Estimates, from a fitted model

ML-estimated formation enthalpy [eV/atom]
Eu-In compound Eu3In = -0.43
Co12P4Se13 = -0.44
strontium zinc bromide Sr2Zn3Br10 = -1.7
RbMg13 = 0.01
Au7Ir = 0.12
Rb2ReBr6 = -1.2
calcium cerium sulfide CaCeS3 = -2.3
rubidium gallium fluoride RbGaF4 = -3.1
F3H9InN3 = -1.0
Ba4Na2Te12O29 = -1.7
Cu3Ge2O7 = -1.4
Hg2LiO4Sb = -1.2
Cd3S5Te = -0.47
La-Al compound La3Al22 = -0.27
sodium gallium hydride Na3GaH6 = -0.18
Au-Pb compound AuPb = -0.11
lithium cadmium nitride LiCdN = -0.21
thulium chromium oxide Tm2CrO6 = -3.0
tungsten carbide WC3 = -0.02
Sn1.85C0.15PbN4 = 0.21
potassium manganese bromide K2MnBr4 = -1.7
ScNi2Ge = -0.67
Sn-Zr compound Sn3Zr = -0.45
potassium cadmium chloride K2CdCl4 (I4/mmm, no. 139) = -1.9
zinc silicide ZnSi = 0.01
HoNa3O3 = -2.5
NP = -0.02
cesium magnesium fluoride Cs2MgF4 = -3.4
Ce-Ga compound CeGa4 = -0.50
SrSO4·2H2O = -1.7
BaSi3 = -0.35
H2N = -0.13